Estimates for ideal, clean interfaces

formula & method & remark & W$_{sep}$ [J/m2] \\
\hline
trigonal MgCl$_{2}$(0001)/tetragonal CdZnTe$_{2}$(100) [zincblende (110)] interface & surrogate r²SCAN+rVV10 & - & 0.16 \\
P63/mmc PtSn(10-11) on Fm-3m PbTe(111) & surrogate r²SCAN+rVV10 & this method failed a lab check: work of separation & 1.1 \\
cubic LaN(100)/B3 AlSb(110) interface & surrogate r²SCAN+rVV10 & - & 0.99 \\
cubic TbHg(110)/body-centered cubic K(110) interface & surrogate r²SCAN+rVV10 & - & 0.75 \\